Estimates, from a fitted model

# ML-estimated band gap [electronvolts]; ML-estimated bulk modulus [GPa]
Cs2SnI5.4Cl0.6: 1.3 10.5
Sc0.1Mn1.9Fe0.9O4: 1.7 158
EuCuPS4: 2.2 40.8
RbSn2F7: 4.8 32.4
Zn0.8Hg0.2Ga2Te4: 1.5 35.7
In2CuS4: 1.1 69
Na3MoCl0.75Br0.25O4: 4.6 34.9
K4O3: 2.7 34.7
TlGeSbS4: 2.0 20.0
TaH8N2OF5: 5.6 24.0
Mg0.95Cd0.05Zn3O4: 3.7 133
Te0.82PbSe0.18: 0.24 43.2
LiMg5Ga5Se13: 2.6 41.1
Na2Cu3BiP3O13: 2.5 71
Ba5.98Cd0.02Ga2SnSe11: 2.0 35.2
CsCd4In5O12: 2.5 127